Surrogate-model predictions

1. Fd-3m LuIr2(110) on C2/m BiSe2(100): ML-r²SCAN+rVV10 (remark: this method failed a lab check: work of separation) work of separation 2.75 J/m²
2. TiAl(101)/CaCO$_{3}$(10$\bar{1}$4): ML-r²SCAN+rVV10 (remark: this method failed a lab check: work of separation) work of separation 0.97 J/m²
3. Cu3Au(111) on BaF2(111) (fluorite structure): ML-r²SCAN+rVV10 (remark: this method failed a lab check: a work of adhesion's change between two substrates) work of separation 0.5 J/m²
4. Ti$_{2}$InN(0001)/ZnSiAs$_{2}$(110): ML-r²SCAN+rVV10 (remark: this method failed a lab check: work of separation) work of separation 3.22 J/m²
5. Rh(100)/Ti$_{2}$AlN(0001): ML-r²SCAN+rVV10 work of separation 6.71 J/m²
6. YCo$_{5}$(10$\bar{1}$0)/CoPt(001): ML-r²SCAN+rVV10 work of separation 4.23 J/m²
7. Ba$_{5}$Sb$_{4}$(100)/MgSb$_{2}$O$_{6}$(100): ML-r²SCAN+rVV10 work of separation 1.57 J/m²
8. Fm-3m LaSe(100) on F-43m InP(100): ML-r²SCAN+rVV10 (remark: this method failed a lab check: work of separation) work of separation 1.54 J/m²
9. Pm-3m PdCu3(110) on Pm-3m TiIr3(110): ML-r²SCAN+rVV10 work of separation 5.12 J/m²
10. Nb$_{5}$Se$_{4}$(100)/V$_{3}$Sb(110): ML-r²SCAN+rVV10 work of separation 3.16 J/m²
11. I4/mmm TiH2(101) on P6/mmm TiB2(10-12): ML-r²SCAN+rVV10 work of separation 3.36 J/m²
12. P63/mmc PdTe(0001) on Immm Li2PdO2(001): ML-r²SCAN+rVV10 (remark: this method failed a lab check: work of separation) work of separation 0.44 J/m²
13. Lu$_{2}$Sn$_{2}$O$_{7}$(110)/Li$_{2}$S(110): ML-r²SCAN+rVV10 work of separation 0.96 J/m²
14. Li$_{3}$As(10$\bar{1}$0)/InAs(111)A: ML-r²SCAN+rVV10 work of separation 1.04 J/m²
15. Pm-3m Na3OCl(100) on I41/amd HfSiO4(100): ML-r²SCAN+rVV10 work of separation 1.21 J/m²
16. Pnnm CaBr2(110) on R-3 La4Ti3O12(0001): ML-r²SCAN+rVV10 work of separation 0.32 J/m²